1L-WSi2N4 on a NiAl (110) electrode by ML-r2SCAN+rVV10 => unrelaxed separation energy per unit area 0.34 J m⁻²
NbRuZn (space group Pmma, no. 51), (211) slab by ML-r2SCAN => E_surf 2.09 J m⁻²
Ge3Y3IrRh2 (space group P-62m, no. 189) by ML-r2SCAN => ωp 3.76 eV
Ba3Ga6BiSb6 (space group I41/acd) by ML-HSE06 => estimated band gap 0.00 eV
Ta3Sn contact to Ge (110) by ML-r2SCAN => interface energy 0.74 J m⁻²
monolayer InSe on Pb(100) by ML-r2SCAN+rVV10 with HSE06 band edges (remark: this method failed a lab check) => n-type Schottky barrier height 0.14 eV
Hf3Zr3H4N2 (space group Cm, no. 8), (20-3) slab by an ML model of the study of adsorption in HSE06+D4 (starting from r2SCAN's structures) => E_ads(Cl) from HSE06+D4 -3.04 eV
Au3Al (space group Pmmn, no. 59), (201) slab by ML-r2SCAN => E_surf 0.88 J m⁻²
orthorhombic CaSc2O4 (100) deposited on cubic ZnS (110) by ML-r2SCAN+rVV10 with HSE06 band edges => valence band lineup (film measured from the substrate) -0.59 eV
LaPd2AuSn (space group P2_1/m, no. 11) by ML-r2SCAN => enthalpy of formation -0.76 eV atom⁻¹
crystalline Ir3Sc on amorphous ZrO2 with 7 O/nm² between them by ML-r2SCAN (remark: a learned potential made the glass; this method failed a lab check) => eWF 4.84 eV
Y6Ni2Au (space group Immm) by ML-optB86b-vdW => enthalpy of formation -0.39 eV atom⁻¹
Zn2B9Pt4O24 (space group P1), at 300 K by ML-r2SCAN+U => isotope-pure lattice thermal conductivity (LTC) 12.6 W m⁻¹ K⁻¹
RbKBaYSe3I (space group P2_1/m, no. 11) by ML-r2SCAN => compression modulus 26.2 GPa
hafnium (space group Fm-3m, no. 225), Ta at infinite dilution by ML-r2SCAN => solution energy referenced to the solute's elemental chemical potential 0.60 eV
SrSnO3/LaScO3 on AgNbO3(001) by an ML model of a dielectric-dependent hybrid + spin-orbit coupling (remark: this method failed a lab check) => conduction band lineup (second layer measured from the first layer) 2.43 eV